Estimates from a network trained on simulations.

We ran ML-r2SCAN shifted to the HSE06 gap on YPSe (space group Pnma) and found that its optical birefringence at 589 nm is 0.5.